| formula | symmetry | theory | unscreened free-electron (Drude) plasma energy [eV] |
|---|---|---|---|
| hexagonal Fe$_3$Ge$_2$Si | No. 191 | ML-r2SCAN | 2.8 |